Neural-network predictions for real and hypothetical materials (not simulated directly):

(001) Zr4Pd13Au3 surface (space group Pmm2)
functional: ML-RPBE
adsorption energy of H by RPBE: -0.25 eV

ScAu2AsAl (space group P4/nmm)
functional: ML-r2SCAN
estimated band gap: 0.00 eV

(103) YAuTi2 surface (space group Pnma)
functional: ML-r²SCAN+rVV10
work function: 3.54 eV

TiNb6Ga (space group Amm2), single Ti ↔ Ga site swap, charge: 0
functional: ML-r2SCAN
energy to exchange two nearby atoms: 0.05 eV

Ca3Ni4Ge4 (space group Immm)
functional: ML-r2SCAN
shear modulus: 42.0 GPa

SiO2-MgO-TiO2 glass (molar ratio 77:13:10)
functional: ML-r2SCAN
remark: a learned potential made the glass
estimated gap with tail states: 3.19 eV

Dy2CoTeP11 (space group P213)
functional: ML-r2SCAN
shear modulus: 37.9 GPa

Mg3Ga24Ag2Pd4 (space group C2/m)
functional: ML-r2SCAN
shear modulus: 25.4 GPa

BaCa2Sn8Rh6W2 (space group Amm2)
functional: ML-r2SCAN
plasma frequency: 2.56 eV

single-layer GaS/Cu3Au(111)
functional: ML-r²SCAN+rVV10 with HSE06 band edges
remark: this method failed a lab check
electron barrier: 0.63 eV

a-(B2O3)0.79(Li2O)0.21
functional: ML-r²SCAN with HSE06's shift
remark: a learned potential made the glass; this method failed a lab check
estimated Tauc gap: 7.58 eV

In0.9375Ga0.0625As/In0.1875Al0.0625Ga0.75As0.75Sb0.25 on In0.375Ga0.625As(001)
functional: ML-HSE06 with spin–orbit coupling
remark: this method failed a lab check
electron barrier from the first layer into the second: 0.47 eV

a-Ge24Te48Se28
functional: ML-r²SCAN with HSE06's shift
remark: a learned potential made the glass; this method failed a lab check
estimated Tauc gap: 0.87 eV

(110) Sr3Ir4Pb13 surface (space group Pm-3n)
functional: ML-r2SCAN
surface energy: 0.63 J/m2

body-centered cubic W(110) deposited on trigonal La2O2S(0001)
functional: ML-r²SCAN+rVV10
remark: this method failed a lab check
work of separation: 1.68 J/m²

orthorhombic Pd3S(110)/cubic Rb2S(111) contact
functional: ML-r²SCAN+rVV10 with HSE06 band edges
remark: this method failed a lab check
electron barrier: 1.08 eV